# Estimates from a network trained on simulations for possibly hypothetical materials

I4/m Nb21S8(100) on Pnma GeSe(100); ML-r2SCAN+rVV10 with HSE06 band edges (remark: this method failed a lab check); Ec − EF at the interface: 0.47 eV
Mo (110) bonded to CaSnO3 (001); ML-r2SCAN+rVV10 with HSE06 band edges; Ec − EF at the interface: 0.17 eV
Ir (iridium) (space group Fm-3m, #225), Sn in dilute solid solution; ML-r2SCAN; solution energy relative to the elemental solute: 0.57 eV
Sn2Fe2MgNa4P6 (space group P-1, #2); ML-HSE06; predicted bandgap energy: 1.18 eV
Ni15InNbTaSc2 (space group P-3m1, #164); ML-r2SCAN; plasma frequency ωp: 2.27 eV
SrLaAg2Ge2 (space group P-3m1); ML-r2SCAN; bulk modulus K: 61 GPa
Ag3Sn on Si(001), with segregated Pt; ML-r2SCAN with HSE06 band edges (remark: this method failed a lab check); Ec − EF at the interface: 0.62 eV
amorphous Ti0.8Zr0.2O2 on 3C-SiC; ML-r2SCAN with hybrid band edges (remark: a learned potential made the glass; this method failed a lab check); conduction-edge offset (Ti0.8Zr0.2O2 minus 3C-SiC): 0.85 eV